{"compound": "AlCrRu10", "space_group": "Cmm2", "system": "(221) surface", "method": "ML-r2SCAN", "H adsorption energy (r2SCAN) [eV]": -0.79}
{"compound": "PtLa2CaO6", "space_group": "No. 148", "method": "ML-r²SCAN+U", "bulk modulus B0 [GPa]": 144}
{"compound": "Al0.8125Ga0.1875As0.8125Sb0.1875–AlAs0.4375P0.3125Sb0.25 heterointerface (substrate: GaSb(110))", "method": "ML-HSE06 + SOC", "remark": "this method failed a lab check", "Ec(second layer) - Ec(first layer) [eV]": -0.06}
{"compound": "silver(001)/Zr-terminated orthorhombic perovskite-structured calcium zirconate (010) stack", "method": "ML-r²SCAN+rVV10 with HSE06 band edges", "electron Schottky barrier [eV]": 2.21}
{"compound": "amorphous Zr66Si22Hf12 oxide", "method": "ML-r²SCAN with HSE06's shift", "remark": "a learned potential made the glass; this method failed a lab check", "predicted Tauc optical gap [eV]": 5.29}
{"compound": "Zn2CdRb2S4", "space_group": "No. 12", "method": "ML-r²SCAN and r²SCAN+rVV10", "total (electronic + ionic) dielectric constant": 11.5}
{"compound": "Hf4Zn2CN", "space_group": "P1", "method": "ML-r2SCAN", "bulk modulus B0 [GPa]": 150}
{"compound": "nickel monoaluminide contact on β-Ga2O3(001)", "method": "ML-r2SCAN", "interface energy [J m⁻²]": -0.88}
{"compound": "In2SiF6", "space_group": "Fmmm", "method": "ML-r²SCAN+D4", "predicted E_gap [eV]": 2.57}
{"compound": "amorphous Al0.48Hf0.4Zr0.12O1.76", "method": "ML-r2SCAN", "remark": "a learned potential made the glass", "dielectric constant κ (static)": 14.8}
{"compound": "amorphous Si0.23Sb0.24Te0.1Se0.43", "method": "an ML model of a learned potential", "ρ [g/cm³]": 4.17}
{"compound": "monolayer BiOCl on Ta2Se", "method": "ML-r²SCAN+rVV10 with HSE06 band edges", "remark": "this method failed a lab check", "electron Schottky barrier [eV]": -0.29}
{"compound": "LiRb7Si8", "space_group": "No. 205", "system": "temperature: 300", "method": "ML-r2SCAN", "mean κ_lat at 300 K with no phonon–isotope scattering (r2SCAN phonon BTE) [W/(m K)]": 0.35}
{"compound": "Ca3TlSe3Cl", "space_group": "No. 221", "method": "ML-r²SCAN+rVV10", "predicted E_gap [eV]": 1.30}
{"compound": "InNd3O6", "space_group": "No. 36", "system": "(110) face", "method": "ML-r²SCAN+U", "surface energy γ [J m⁻²]": 0.99}
{"compound": "Ag2PtBa4", "space_group": "No. 12", "method": "ML-r2SCAN", "predicted E_gap [eV]": 0.00}